{"formula": "Fr₂KAmCl₆", "sg": "Fm3̄m", "xc": "ML-HSE06 hybrid DFT", "estimated band gap [eV]": 3.21}
{"formula": "GdSc₁₅S₂₄", "sg": "C2", "xc": "ML-HSE06 hybrid DFT", "estimated band gap [eV]": 2.34}
{"formula": "Sc2NpS", "sg": "R3m", "xc": "ML-HSE06 hybrid DFT", "estimated band gap [eV]": 0.00}
{"formula": "Cs4MnCl6", "sg": "R-3c", "xc": "ML-HSE06 hybrid DFT", "estimated band gap [eV]": 5.25}
{"formula": "InSb(BO₃)₂", "sg": "C2", "xc": "ML-HSE06 hybrid DFT", "estimated band gap [eV]": 4.44}
{"formula": "Ba₆Co₂Si₉PdRh₆", "sg": "I4/mmm", "xc": "ML-HSE06 hybrid DFT", "estimated band gap [eV]": 0.00}
{"formula": "Se₁₇H₁₄Cl₂O₃", "sg": "P1̄", "xc": "ML-HSE06 hybrid DFT", "estimated band gap [eV]": 2.49}
{"formula": "K₂Sr₃NpSn₂Te₈", "sg": "Cmcm", "xc": "ML-HSE06 hybrid DFT", "estimated band gap [eV]": 0.58}
{"formula": "Na4V3Ga2I16", "sg": "C2/c", "xc": "ML-HSE06 hybrid DFT", "estimated band gap [eV]": 2.33}
{"formula": "AgFrBiF₆", "sg": "Pmmm", "xc": "ML-GW (G0W0 from HSE06)", "estimated band gap [eV]": 3.60}
{"formula": "K₆SrMo₂SO₁₃", "sg": "R3̄m", "xc": "ML-HSE06 hybrid DFT", "estimated band gap [eV]": 5.16}
{"formula": "Mg4InGa2GeN7", "sg": "P-1", "xc": "ML-G0W0 with spin-orbit coupling", "estimated band gap [eV]": 3.05}
{"formula": "Ba₂ScSbO₆", "sg": "C2/c", "xc": "ML-HSE06 hybrid DFT", "estimated band gap [eV]": 5.15}
{"formula": "RbMg₃P₃O₈F₆", "sg": "C2/c", "xc": "ML-HSE06 hybrid DFT", "estimated band gap [eV]": 7.59}
{"formula": "EuFe2AmO6", "sg": "Imm2", "xc": "ML-HSE06 hybrid DFT", "estimated band gap [eV]": 1.42}
{"formula": "In2Cu3O8", "sg": "C2", "xc": "ML-HSE06 hybrid DFT", "estimated band gap [eV]": 1.58}